ML-r2SCAN meta-GGA predicts that MgCa3O4 (P-43m, cubic) (at 300 K) has an isotope-pure lattice thermal conductivity (LTC) of 22 W m⁻¹ K⁻¹.

ML-HSE06 + SOC gives the In0.125Ga0.875As0.3125Sb0.6875–Al0.5Ga0.5As0.4375Sb0.5625 heterointerface on a (110) In0.4375Al0.5625As substrate (remark: this method failed a lab check) a conduction band offset ΔEc (positive if lower in In0.125Ga0.875As0.3125Sb0.6875) of 0.3 eV.

ML-GGA-PBEsol gives Au2Al3 (Immm, orthorhombic) a ρ(300 K) of 9 μΩ cm.

ML-r2SCAN meta-GGA gives the crystalline NbTiC2/a-ZrO2 interface (remark: a learned potential made the glass) a W_sep (unrelaxed) of 1.7 J m⁻².